* La4CS3 (Cmmm): ML-r²SCAN Debye temperature 335 K
* Au6GaBi (P4/mmm): ML-r²SCAN Debye temperature 116 K
* Pd3Ag4N (P4/mmm): ML-r²SCAN Debye temperature 251 K
* Mo4SeSO6 (P-6m2): ML-r2SCAN+rVV10 Debye temperature 395 K
* CaFe2O4-type NaTi2O4: ML-r2SCAN+U Debye temperature 703 K
* VWFeCoSi2 (Pmc2_1): ML-r²SCAN Debye temperature 547 K
* Er2PtTe6 (Cmmm): ML-r²SCAN Debye temperature 176 K
* AcYbP24Ru8 (R3m): ML-r²SCAN Debye temperature 552 K